Machine-learning estimates, not calculations

At the ML-predicted r²SCAN+rVV10 level, Cmc21 Y3GaO6(110) on R3m GeTe(11-20) shows a work of separation W_sep of 0.6 J/m2.

At the ML-predicted r²SCAN+rVV10 level, hexagonal ZrB2(10-11)/orthorhombic AuSn4(010) shows a work of separation W_sep of 1.9 J/m2.

At the ML-predicted r²SCAN+rVV10 level, rhombohedral LiPb(11-20)/hexagonal Pd2Si(10-10) shows a work of separation W_sep of 1.8 J/m2.

At the ML-predicted r²SCAN+rVV10 level, trigonal AgScSe2(10-12)/rhombohedral YOF(0001) shows a work of separation W_sep of 0.5 J/m2.

According to ML-predicted r²SCAN+rVV10, MAX-phase Ti2GaN(0001)/cubic CdF2(111) (remark: this method failed a lab check: work of separation) has a work of separation W_sep of 3.4 J/m2.

At the ML-predicted r²SCAN+rVV10 level, Im-3m Cr(111) on Pmmn Cu3Al(021) shows a work of separation W_sep of 3.2 J/m2.

According to ML-predicted r²SCAN+rVV10, fcc Cu(111)/cubic LaSn3(111) has a work of separation W_sep of 2.2 J/m2.

At the ML-predicted r²SCAN+rVV10 level, cubic Ir(100)/fcc Au(111) shows a work of separation W_sep of 3.4 J/m2.

At the ML-predicted r²SCAN+rVV10 level, bcc Nb(100)/tetragonal K2PdCl4(001) (remark: this method failed a lab check: work of separation) shows a work of separation W_sep of 2.2 J/m2.

According to ML-predicted r²SCAN+rVV10, β′-NbRu(101)/cubic Pd16S7(110) has a work of separation W_sep of 4 J/m2.

At the ML-predicted r²SCAN+rVV10 level, trigonal ZrTe2(0001)/orthorhombic Ag2SeO4(001) (remark: this method failed a lab check: work of separation) shows a work of separation W_sep of 0.4 J/m2.

According to ML-predicted r²SCAN+rVV10, Fm-3m InTe(100) on Cmcm YGe(001) has a work of separation W_sep of 1.1 J/m2.

According to ML-predicted r²SCAN+rVV10, P63/mmc LaSeF(10-10) on P4/nmm NdOBr(001) has a work of separation W_sep of 0.5 J/m2.

At the ML-predicted r²SCAN+rVV10 level, Cmcm YGe3(010) on P4/mmm FePd(101) shows a work of separation W_sep of 3.1 J/m2.

According to ML-predicted r²SCAN+rVV10, baddeleyite-type ZrO2(−111) with a K(110) overlayer (remark: this method failed a lab check: a work of adhesion's change between two substrates) has a work of separation W_sep of 0.6 J/m2.

At the ML-predicted r²SCAN+rVV10 level, Fm-3m Pt(111) on Pm-3m LaPd3(111) shows a work of separation W_sep of 3.5 J/m2.